Values estimated by a neural network for known or invented materials

compound	space group	system	theory	remark	result
CaMgGa2N2O2	P-1	-	ML-HSE06	-	predicted VBM–CBM gap 3.3 eV
Amm2 La4O4Se3(110) on I-42d SiO2(101)	-	-	ML-r2SCAN+rVV10	this method failed a lab check	separation work 2.2 J m-2
MgAlPt2	I-4m2	-	ML-r2SCAN	-	direction-averaged coefficient of linear thermal expansion (CLTE) at room temperature 11 ppm/K
SrMnGa6Te5Ru3	Pca2_1	point defect Ru_i	ML-HSE06	further charges may be stable	ε(+1/0) − Ev 0.5 eV
Ni3Rh7	C2/m	(100) surface	an ML model of the study of adsorption in HSE06+D4 (starting from r2SCAN's structures)	-	CO adsorption energy (HSE06+D4) -2.3 eV
hexagonal Ti2GaC (0001)/rock-salt LiF (100)	-	-	ML-r2SCAN+rVV10 with HSE06 band edges	this method failed a lab check	n-SBH 4.5 eV
a-Ge35P65	-	-	ML-r2SCAN+rVV10	a learned potential made the glass	mass per unit volume 3.5 g/cm3
AuSbN2	I-42d	(102) slab	ML-r2SCAN	-	work function 5.0 eV
Zn3P2O6	P-31m	-	ML-GW (G0W0@r2SCAN)	-	predicted VBM–CBM gap 5.4 eV
Ag3Cu3P2S8	P1	Pt on Ag's site	an ML model of the study of a defect (r2SCAN, against HSE06's band edges)	further charges may be stable	energy of formation of the defect with the Fermi energy at the gap centre, in the growth limit that favours it 1.8 eV
InCo3Sn5Hg2	P-6m2	(11-21) slab	ML-r2SCAN	-	work function 4.3 eV
HoSc3Ta3NbO16	P2/c	(001) slab	an ML model of the study of adsorption in HSE06 (starting from r2SCAN's structures)	-	ΔE_ads(OH) at the HSE06 level 1.8 eV
Fe68Hf15B17 amorphous alloy	-	-	ML-r2SCAN	a learned potential made the glass	energy of formation from the elements 0.0 eV atom⁻¹
KLaF4	Fmm2	at 300 K	ML-r2SCAN	-	lattice contribution to thermal conductivity in the isotopically pure limit 2.3 W/m·K
LiCo2F6	P42nm	-	ML-r2SCAN+U	-	hole effective mass mp* 25 m0
ZrMo3Ga2C2	P3m1	-	ML-r2SCAN, quasi-harmonic to first order	-	r²SCAN orientation-averaged coefficient of linear thermal expansion at room temperature 7 ppm/K
CaPdAl9	P6_3/mcm	-	ML-r2SCAN	-	E_f -0.3 eV atom⁻¹
tetragonal ThOS (001) grown on hexagonal BeO (11-20)	-	-	ML-r2SCAN+rVV10 with HSE06 band edges	-	ΔEv (ThOS relative to BeO) 1.7 eV
La6GeAs3S2	C2/m	-	ML-r2SCAN+rVV10	-	E_f -1.9 eV atom⁻¹
amorphous 55.7HfO2·35TiO2·9.3Al2O3	-	-	ML-r2SCAN with HSE06's shift	a learned potential made the glass; this method failed a lab check	predicted Tauc band gap 4.3 eV
InGaAs2 (001) contacted by NiB	-	-	ML-r2SCAN with HSE06 band edges	this method failed a lab check	n-SBH 0.0 eV
VNi3 on AlGaN2(0001)	-	-	ML-r2SCAN with HSE06 band edges	this method failed a lab check	n-SBH 1.6 eV
La	P6_3/mmc	dilute Cu solute	ML-r2SCAN	-	impurity solution energy relative to its pure element 0.4 eV
amorphous Y86Sr14 oxide	-	-	ML-r2SCAN	a learned potential made the glass	ε(0) 17